A fitted model's guesses for materials that may not exist (not calculations):

ML-r2SCAN+rVV10 with HSE06 band edges run on monolayer bismuth oxybromide contacted by graphite (remark: this method failed a lab check) finished: n-SBH = -0.17 eV
ML-r2SCAN meta-GGA run on NdGeC6 (space group P6/mmm), (0001) surface finished: work function Φ = 3.52 eV
ML-r2SCAN meta-GGA run on Cu3Hf2Mg (space group #164) finished: shear modulus G = 46.4 GPa
ML-r2SCAN meta-GGA run on ScTlF6 (space group #31) finished: K0 = 57 GPa